Learned estimates of DFT results (not first-principles results).

Task: estimate the ML-r2SCAN+rVV10 with HSE06 band edges result for a hexagonal MoN(11-20) contact on rhombohedral CaMgC2O6(10-11) (remark: this method failed a lab check).
Answer: n-type barrier height 2.43 eV

Task: estimate the ML-r2SCAN+rVV10 with HSE06 band edges result for a hexagonal Mg(10-10) contact on cubic C(100) (remark: this method failed a lab check).
Answer: n-type barrier height 4.27 eV

Task: estimate the ML-r2SCAN+rVV10 with HSE06 band edges result for an AuCu3-type TmIn3(110) contact on monoclinic Ba2ZnO3(001) (remark: this method failed a lab check; 4f levels left out).
Answer: n-type barrier height 0.66 eV

Task: estimate the ML-r2SCAN+rVV10 with HSE06 band edges result for a fcc Pt(110) contact on tetragonal Bi2O2Te(101) (remark: this method failed a lab check).
Answer: n-type barrier height -0.30 eV

Q: What does ML-r2SCAN+rVV10 with HSE06 band edges give for Cmcm YGe3(010) on I4/m Ga2Te5(101) (remark: this method failed a lab check)?
A: The n-type barrier height is 0.53 eV.

Task: estimate the ML-r2SCAN+rVV10 with HSE06 band edges result for a CsCl-type ThTe(110) contact on tetragonal BaSe3(001) (remark: this method failed a lab check).
Answer: n-type barrier height 0.47 eV

Q: What does ML-r2SCAN+rVV10 with HSE06 band edges give for an orthorhombic ScSi(010) contact on cubic AgBr(111) (remark: this method failed a lab check)?
A: The n-type barrier height is 0.15 eV.

Q: What does ML-r2SCAN+rVV10 with HSE06 band edges give for a MAX-phase V2GaC(0001) contact on orthorhombic CaSO4(001) (remark: this method failed a lab check)?
A: The n-type barrier height is 2.75 eV.

Q: What does ML-r2SCAN+rVV10 with HSE06 band edges give for Fm-3m Cu(110) on R3m InSe(0001) (remark: this method failed a lab check)?
A: The n-type barrier height is -0.12 eV.

Q: What does ML-r2SCAN+rVV10 with HSE06 band edges give for Cmcm TiSi2(021) on Pnma CaSc2O4(001) (remark: this method failed a lab check)?
A: The n-type barrier height is 1.32 eV.

Q: What does ML-r2SCAN+rVV10 with HSE06 band edges give for R-3m Bi(0001) on R-3m SrZrN2(10-14) (remark: this method failed a lab check)?
A: The n-type barrier height is 0.40 eV.

Q: What does ML-r2SCAN+rVV10 with HSE06 band edges give for P-3m1 Sc2C(01-11) on F-43m MgSe(110), fit 2 (remark: this method failed a lab check)?
A: The n-type barrier height is 0.54 eV.

Task: estimate the ML-r2SCAN+rVV10 with HSE06 band edges result for a hexagonal Pd2Si(0001) contact on cubic ZrO2(110), coincidence cell 2 (remark: this method failed a lab check).
Answer: n-type barrier height 1.46 eV

Task: estimate the ML-r2SCAN+rVV10 with HSE06 band edges result for a fcc Cu(111) contact on tetragonal Ba2SnO4(001) (remark: this method failed a lab check).
Answer: n-type barrier height 1.50 eV

Q: What does ML-r2SCAN+rVV10 with HSE06 band edges give for a B2 HoMg(111) contact on tetragonal MgF2(100) (remark: this method failed a lab check; 4f levels left out)?
A: The n-type barrier height is 1.66 eV.

Task: estimate the ML-r2SCAN+rVV10 with HSE06 band edges result for a cubic LaCd(111) contact on cubic CaS(100) (remark: this method failed a lab check).
Answer: n-type barrier height 0.36 eV

Q: What does ML-r2SCAN+rVV10 with HSE06 band edges give for a hexagonal LiPd(10-11) contact on cubic ZnAl2O4(110), coincidence cell 2 (remark: this method failed a lab check)?
A: The n-type barrier height is 2.23 eV.

Q: What does ML-r2SCAN+rVV10 with HSE06 band edges give for a cubic TaIr3(110) contact on monoclinic Cu2SiS3(010) (remark: this method failed a lab check)?
A: The n-type barrier height is 1.51 eV.

Task: estimate the ML-r2SCAN+rVV10 with HSE06 band edges result for I4/mcm Ta2B(101) on R-3m CaGa2As2(11-20) (remark: this method failed a lab check).
Answer: n-type barrier height 0.71 eV

Q: What does ML-r2SCAN+rVV10 with HSE06 band edges give for an orthorhombic NiSi(001) contact on orthorhombic Ca2Si(011), coincidence cell 3 (remark: this method failed a lab check)?
A: The n-type barrier height is 0.44 eV.

Q: What does ML-r2SCAN+rVV10 with HSE06 band edges give for an orthorhombic IrSi(010) contact on orthorhombic AlGaN2(010) [wurtzite (10-10)] (remark: this method failed a lab check)?
A: The n-type barrier height is 1.85 eV.

Task: estimate the ML-r2SCAN+rVV10 with HSE06 band edges result for Pm-3m BaMoO3(111) on Pna21 ZnCl2(110) (remark: this method failed a lab check).
Answer: n-type barrier height 1.08 eV

Task: estimate the ML-r2SCAN+rVV10 with HSE06 band edges result for C2/m Ni3Sn4(001) on P-1 SnZrO4(001) [baddeleyite (001)] (remark: this method failed a lab check).
Answer: n-type barrier height 0.84 eV

Q: What does ML-r2SCAN+rVV10 with HSE06 band edges give for a bcc Na(100) contact on anti-Ruddlesden-Popper Ca4P2O(001) (remark: this method failed a lab check)?
A: The n-type barrier height is 0.21 eV.